Task: estimate the ML-DFT-r2SCAN result for CuBe3AlO5 [P63mc].
Answer: electron Frohlich coupling 1.52